Provenance: each value below was estimated by a machine-learned model emulating the named method, and none was calculated or measured. Some random noise has been added.

Method: ML-predicted r2SCAN; property: segregation energy per dopant atom; structure: the W_i defect at the Si (100) face beneath a layer of Lu0.8Ti0.2O1.6 (remark: an idealized interface; a learned potential made the glass); value: -0.4 eV.
For the segregation energy per dopant atom for S on a host lattice site at the plane of contact between Rh2Ge and SiGe (100) (remark: an idealized interface), the ML-predicted r2SCAN value is -1.8 eV.
For substitutional N on the Si site where WGe2 meets Si (100) (remark: an idealized interface), the bulk-to-interface segregation energy at the ML-predicted r2SCAN level of theory is -1.67 eV.
The entry for the B_i defect at the plane of contact between PtTe2 and Si (110) (remark: an idealized interface) records the ML-predicted r2SCAN dopant segregation energy (best interface site relative to the semiconductor interior, negative if the interface is preferred) as -3.3 eV.
Q: What is the ML-predicted r2SCAN interfacial segregation energy (energy at the preferred interface site, taking the semiconductor interior as zero) for the Mg_Si substitutional defect at the interface between Ni2Ge and Si (110) (remark: an idealized interface)? A: -3.24 eV.
We report the ML-predicted r2SCAN segregation energy (final minus initial energy as the dopant leaves the semiconductor interior for the best interface site) for the Ni_i defect located at the Si (111)/Hf5Si3 boundary (remark: an idealized interface) as about -1.5 eV.
In the ML-predicted r2SCAN description of a single Sb atom replacing Si at the boundary between Si (110) and a film of GdSi2 (remark: an idealized interface), the segregation energy per atom (most stable interface position minus a position inside the semiconductor) is -1.0 eV.
In ML-predicted r2SCAN, the energy of segregation (dopant at the optimal interface site minus dopant in the semiconductor) associated with the VGe2 (CrSi2 type)/SiGe (110) heterointerface hosting an extra N atom between lattice sites (remark: an idealized interface) is -2.04 eV.
For a system consisting of an interface between Pt5Ga3 and Si (100) containing the Ge_Si substitutional defect (remark: an idealized interface), the ML-predicted r2SCAN dopant segregation energy (best interface site relative to the semiconductor interior, negative if the interface is preferred) is 0.16 eV.
What does ML-predicted r2SCAN give for the interface segregation energy (lowest-energy interface site minus semiconductor bulk site) of substitutional As on the Si site at the interface that Si (110) forms with Ti2Pd (remark: an idealized interface)? -1.33 eV.
As for the Er/Si (110) interface with substitutional As (remark: an idealized interface), the solute segregation energy (energy with the dopant at its preferred interface site less that with it in the semiconductor) with ML-predicted r2SCAN comes out at -1.09 eV.
For the PtAl2/Si (110) interface with a single N atom replacing Si (remark: an idealized interface), ML-predicted r2SCAN gives the best-site segregation energy (interface minus semiconductor interior) as -2.8 eV.
[ML-predicted r2SCAN] The interfacial dopant segregation energy for the V3Ge/Ge (110) heterointerface hosting P at a site normally held by Ge (remark: an idealized interface) is -2.41 eV.
Going by ML-predicted r2SCAN, the solute segregation energy (energy with the dopant at its preferred interface site less that with it in the semiconductor) for an extra Fe atom between lattice sites at the interface that Si (100) forms with Nb (remark: an idealized interface) should be -2.61 eV.
ML-predicted r2SCAN | a single Na interstitial located at the Si (110)/VGe2 boundary (remark: an idealized interface) | dopant segregation energy (positive if the dopant prefers the semiconductor interior to every interface site) | -1.9 eV
